ML-r2SCAN+U gives CuN2O6 (space group C2/m) a largest site-resolved magnetic moment of 0.70 μB.
ML-r2SCAN+rVV10 gives Y8ScSb2Te3Se5 (space group F-43m) an rms band velocity at the Fermi level of 4.58 ×10⁵ m/s.